Machine-learning estimates, not calculations

Within ML-predicted HSE06, the Si_S-Zn_W pair in 2H-WS2 (remark: shallow levels aren't counted) is found to have a transition level above valence band (-1/-2) of 1.17 eV.

Within surrogate HSE06, a nearest-neighbor pair of a Na atom occupying a Si site and Al on the Zr site in zircon, ZrSiO4 (remark: shallow levels aren't counted) is found to have a transition level above valence band (-1/-2) of 1.95 eV.

The In_Ge-Cr_i pair in SiGe, ordered as zinc blende (the real alloy is random) was studied in ML-estimated HSE06 (remark: shallow levels aren't counted), where its thermodynamic +1/0 level above the valence band equals 0.46 eV.

Within ML-estimated HSE06, Hf on the Zr sublattice in the first coordination shell of the Mn_Zr substitutional defect in monoclinic ZrO2 (remark: shallow levels aren't counted) is found to have a -2/-3 level relative to the VBM of 5.16 eV.

Within surrogate HSE06, scandium at a hafnium site beside phosphorus at a hafnium site in monoclinic HfO2 (remark: shallow levels aren't counted) is found to have a -2/-4 level relative to the VBM of 5.27 eV.

Within surrogate HSE06, a complex of Sc at a site normally held by Al and Be at a site normally held by Al at nearest-neighbour separation in wurtzite AlN (remark: shallow levels aren't counted) is found to have a E(0/-1) − E_VBM of 1.04 eV.

Within estimated HSE06, the first-neighbour pair formed by Si on the Al sublattice and one W atom in place of a host Al atom in theta-Al2O3 (remark: shallow levels aren't counted) is found to have a +2/+1 charge-state transition energy above the VBM of 3.99 eV.

Within ML-HSE06, a single Mg interstitial in the first coordination shell of Ti on the Mg sublattice in MgO [Fm-3m] (remark: shallow levels aren't counted) is found to have a transition level for +3/+2 relative to the VBM of 3.38 eV.

Within ML-HSE06, As on the Ga site paired with Fe at a Ga site in zinc-blende GaAs [F-43m] (remark: shallow levels aren't counted) is found to have a ε(+2/+1) referenced to the valence band edge of 0.02 eV.

Ca substituting for Zn as a nearest neighbour of Li substituting for Ga in InGaZnO4 [P2/m] (an ordered alloy) was studied in estimated HSE06 (remark: shallow levels aren't counted), where its transition level above valence band (+1/0) equals 0.46 eV.

A single Ba atom replacing In with P at an interstitial site as its nearest neighbour in zinc-blende InP [F-43m] was studied in estimated HSE06 (remark: shallow levels aren't counted), where its transition level above valence band (+2/0) equals 0.6 eV.

Within estimated HSE06, the first-neighbour pair formed by Mo substituting for Ga and the Y-on-Ga substitution in wurtzite GaN (remark: shallow levels aren't counted) is found to have a transition level above valence band (+1/0) of 2.52 eV.

Within surrogate HSE06, Y substituting for Ca as a nearest neighbour of Sc at a site normally held by Ca in fluorite CaF2 (remark: shallow levels aren't counted) is found to have a +1/0 charge-state transition energy above the VBM of 7.98 eV.

Within surrogate HSE06, La on Hf's site next to Zn on Hf's site in HfZrO4 [Pc] (an ordered alloy) (remark: shallow levels aren't counted) is found to have a location of ε(+2/+1) above the valence band edge of 0.38 eV.

One F atom in an interstitial position next to Y at a site normally held by Ti in tetragonal SrTiO3 was studied in ML-estimated HSE06 (remark: shallow levels aren't counted), where its thermodynamic 0/-1 level above the valence band equals 0.57 eV.

Ta replacing a Ga atom next to Zn in place of one Ga atom in monoclinic Ga2O3 was studied in surrogate HSE06 (remark: shallow levels aren't counted), where its (+2/+1) level measured from the valence band maximum equals 0.27 eV.